Properties predicted by machine learning (not calculations)

## ZrAlPd [P-62m]
ML-r2SCAN results
imaginary part of the interband dielectric function at 3 eV: 13.0

## copper bismuth antimonide (Cu2BiSb2) [P-31m]
ML-r2SCAN+rVV10 results
imaginary part of the interband dielectric function at 3 eV: 9.9

## Ca3Mg7Zn4 intermetallic [C2/m]
ML-r2SCAN results
imaginary part of the interband dielectric function at 3 eV: 5.12

## uranium titanium vanadium carbide (UTiVC) [Cmcm]
ML-r2SCAN results
imaginary part of the interband dielectric function at 3 eV: 16.7

## strontium copper tantalum oxide (Sr3Cu2TaO9) [P-3m1]
ML-r2SCAN results
imaginary part of the interband dielectric function at 3 eV: 3.42

## La5Sn2Ti4YZr [Cmmm]
ML-r2SCAN results
imaginary part of the interband dielectric function at 3 eV: 13.1

## thorium phosphide (Th7P3) [P63mc]
ML-r2SCAN results
imaginary part of the interband dielectric function at 3 eV: 9.8

## ScCoGa2 intermetallic [Cmcm]
ML-r2SCAN results
imaginary part of the interband dielectric function at 3 eV: 14.2

## AgIr6Si4Zn [Pmc21]
ML-r2SCAN results
imaginary part of the interband dielectric function at 3 eV: 13.5

## Ir4PtIn5 intermetallic [P4/mmm]
ML-r2SCAN results
imaginary part of the interband dielectric function at 3 eV: 9.9

## La6P2RhS3 [C2/m]
ML-r2SCAN+rVV10 results
imaginary part of the interband dielectric function at 3 eV: 8.1

## Ba3CaCu27Ni9Zn12 [R3m]
ML-r2SCAN results
imaginary part of the interband dielectric function at 3 eV: 9.2

## plutonium iridium boride (PuIr3B2) [P6/mmm]
ML-r2SCAN results
imaginary part of the interband dielectric function at 3 eV: 16.7

## Cu2AuZn intermetallic [P4/mmm]
ML-r2SCAN results
imaginary part of the interband dielectric function at 3 eV: 8.5

## Y3MgZn8 [R3m]
ML-r2SCAN results
imaginary part of the interband dielectric function at 3 eV: 10.3

## SrMg2 intermetallic [P63/mmc]
ML-r2SCAN results
imaginary part of the interband dielectric function at 3 eV: 4.68